{"compound": "LuTaO4 (lutetium tantalate)", "space_group": "C2/c", "system": "neutral O vacancy, O-rich", "method": "ML-r2SCAN meta-GGA", "formation energy [eV]": 6.41}